These calculated values have been blurred a little, so none is exact.

Result for IrO₂(110) with a ThRh₃(100) overlayer, approximate r²SCAN+rVV10 level, separation work: 3.7 J m⁻².
Approximate DFT-r2SCAN | sodium hopping between interstitial positions in GeO₂ (germanium dioxide) (P3₁21, α-quartz, q=+1) (remark: 1 of the search's elastic bands or relaxations gave no result, which could hide a lower path) | E_mig along [0 0 1] | about 0.5 eV
Approximate PBE0 predicts the ε(0/-) − Ev for a magnesium–nitrogen defect pair (Mg_Hf–N_O) in HfO₂ (hafnium oxide) (Pca2₁) (remark: the host may rearrange around Mg_Hf–N_O(0); Mg_Hf–N_O(-1) has rearranged away from the named sites; the host may rearrange around Mg_Hf–N_O(-1)) to be about 3.0 eV.
For the interfacial segregation energy relative to bulk GaAs of C substituting for As at the Al₀.₅Ga₀.₅As/GaAs(001) heterointerface (1.56×10¹⁴ per cm²), approximate DFT-HSE06 yields about -0.25 eV.
With exchange and correlation described by approximate DFT-r2SCAN, the relative energy (Ga site in bulk-like GaN vs. main interface site) for Zn in place of Al or Ga at the interface of AlN on GaN(0001) (2.85×10¹⁴ per cm²) is about 0.03 eV.
Note on F as an interstitial at the interface of Si0.75Ge0.25 on Si(001) (0.84×10¹⁴ per cm²) (remark: the alloy is an ordered stand-in): segregation energy relative to bulk silicon with approximate DFT-r2SCAN is about -0.1 eV.
With exchange and correlation described by approximate PBE0, the pair binding energy for Hf_Ga• + S_O•• -> (Hf_Ga-S_O)••• (> 0 is attractive) for Hf on Ga's site next to S on O's site in β-Ga2O3 (C2/m) is about -0.86 eV.
[approximate r²SCAN with HSE06 band edges] The barrier height ΦBp for TaNi2Ga on diamond(110) (remark: this method failed its lab check) is about 0.66 eV.
In the approximate DFT-r2SCAN description of vacancy-assisted diffusion of substitutional aluminum on silicon sites in SiC (silicon carbide) (P6₃mc, 4H, q=-1, unpaired electrons: 2), the maximum E_saddle among steps that move the dopant is about 3.4 eV.
Within approximate DFT-r2SCAN, the work of separation with slabs frozen at the interface geometry for a Ni₃Pt gate on SiO₂ (remark: a learned potential made the glass) comes to 0.8 J m⁻².
We consider the B-on-Al or B-on-Ga substitutional defect at the interface of Al₀.₅Ga₀.₅As on (001) GaAs (0.78×10¹⁴ per cm²), for which the approximate DFT-r2SCAN interfacial segregation energy relative to bulk GaAs is -0.02 eV.
